# Predictions of a model fitted to DFT for real and hypothetical materials (not calculations)

We ran ML-DFT (r2SCAN) on Sr3ZrO5 (space group P4/nbm) and found that its valence-band hole effective mass is 2.38 m₀. When amorphous Si53La34Al13 oxide is calculated with ML-DFT (r2SCAN) (remark: a learned potential made the glass), the zero-frequency dielectric constant is 10.9. When an O monovacancy (V_O) in ThMn2Si8O20 (space group I422) (in the growth environment that most promotes this defect) is calculated with ML-r2SCAN with HSE06 band edges (remark: further charges may be stable), the midgap formation energy is 1.90 eV. We ran ML-r2SCAN on a learned potential's paths on interstitial Pb (Pb_i) diffusion in Pb2STiO6 (space group I4mm) (ion charge: 2, path: the easiest) and found that its activation energy for migration is 0.17 eV. When ReDyNa2O6 (space group P21/c) is calculated with ML-DFT (r2SCAN), the average electron effective mass is 0.86 m₀. We ran ML-r2SCAN+U on a learned potential's paths on Ba vacancy (V_Ba) diffusion in Ba3As2O7 (space group Amm2) (ion charge: 2, path: the easiest) and found that its activation energy for migration is 1.18 eV. We ran ML-DFT (r2SCAN) on the PdGa5–SiGe(100) interface and found that its interfacial energy is 0.58 J/m^2. When the CuAs2 (100) surface (space group P21/c) (from the bulk band edges) is calculated with ML-DFT (r2SCAN), the ionization potential (IP) is 4.29 eV. When a neutral Ir vacancy in Sn2Ir8W (space group P-3m1) (Ir-rich) is calculated with ML-DFT (r2SCAN), the formation energy E_f is 0.89 eV. We ran an ML model of the study of adsorption in HSE06 (starting from r2SCAN's structures) on the FeScGe (001) surface (space group Pnma) and found that its hybrid-DFT (HSE06) adsorption energy for *H is -0.92 eV. We ran ML-hybrid DFT (HSE06) on F incorporated on the S sublattice (F_S) in MoSeS (space group P-6m2) (remark: further charges may be stable) and found that its E(+1/0) - E_VBM is 0.43 eV. When the (100) surface of HfSe3S6 (space group Amm2) is calculated with ML-r2SCAN+rVV10, the surface energy γ is 0.16 J/m^2. We ran ML-r2SCAN+rVV10 and HSE06 on CsGdGeS4 (space group P212121) and found that its ε(0) is 9.1. We ran ML-r2SCAN with HSE06 band edges on the Pd2Ge–Si(110) interface, with interfacial Au (remark: this method failed a lab check) and found that its n-SBH is 0.63 eV. We ran ML-r2SCAN+rVV10 on monolayer phosphorene on TiS2 and found that its work per unit area to rigidly separate the interface is 0.31 J/m^2. We ran an ML model of an optimally tuned hybrid with spin-orbit coupling on Mg2As2O7 (space group P41212) and found that its predicted band gap is 6.99 eV.